Predictions of a model fitted to DFT for materials that may not exist (not simulated directly).

Sc₈Ga₃₂Ag₃₅Sn₅ in C2/m / ML-r2SCAN meta-GGA / resistivity times mean free path along best axis 16 ×10⁻¹⁶ Ω m²
La₃HfC in P4̄m2 / ML-r2SCAN meta-GGA / resistivity times mean free path along best axis 19 ×10⁻¹⁶ Ω m²
SrRh₇Al₂P₂ in C2/m / ML-r2SCAN meta-GGA / resistivity times mean free path along best axis 14 ×10⁻¹⁶ Ω m²
(O₂)La₂F₇ in C2/m / ML-r2SCAN+rVV10 / resistivity times mean free path along best axis 57 ×10⁻¹⁶ Ω m²
ordered Hf₀.₅Ti₀.₅CaS₂ in P2/m / ML-r2SCAN meta-GGA / resistivity times mean free path along best axis 21 ×10⁻¹⁶ Ω m²
Y₅Sc₂B₃Ir in P4mm / ML-r2SCAN meta-GGA / resistivity times mean free path along best axis 26 ×10⁻¹⁶ Ω m²
Sr3Ru4Ge2 in C2/m / ML-r2SCAN meta-GGA / resistivity times mean free path along best axis 14 ×10⁻¹⁶ Ω m²
LaY₃Mg₄ in P4/mmm / ML-r2SCAN meta-GGA / resistivity times mean free path along best axis 19 ×10⁻¹⁶ Ω m²
IrPt₃Sn₄ in P2/m / ML-r2SCAN meta-GGA / resistivity times mean free path along best axis 9 ×10⁻¹⁶ Ω m²
Sr₂Ag₃Sn₆ in Cmcm / ML-r2SCAN meta-GGA / resistivity times mean free path along best axis 21 ×10⁻¹⁶ Ω m²
La₄Y₁₂Al₁₅Ag₅Ir₈ in Cm / ML-r2SCAN meta-GGA / resistivity times mean free path along best axis 17 ×10⁻¹⁶ Ω m²
MnRuAs₆ in C2/m / ML-r2SCAN meta-GGA / resistivity times mean free path along best axis 156 ×10⁻¹⁶ Ω m²